Estimates for ideal, clean interfaces

| crystal | theory | remark | work of separation W_sep [J m⁻²] |
|---|---|---|---|
| Fm-3m Au(111)/R-3 La4Ti3O12(0001) | estimated r²SCAN+rVV10 | this method failed a lab check: work of separation | 0.73 |